According to ML-DFT (r2SCAN), glassy Co₆₇B₂₆P₇ (remark: a learned potential made the glass; the modulus is about 15% above a fully relaxed glass's) has a Young's modulus of 196 GPa.